Estimates for ideal, clean interfaces

At the surrogate r²SCAN+rVV10 level, R3m BaTiO3(11-20) on I4/mmm CaO2(001) shows an ideal work of separation of 0.93 J/m^2.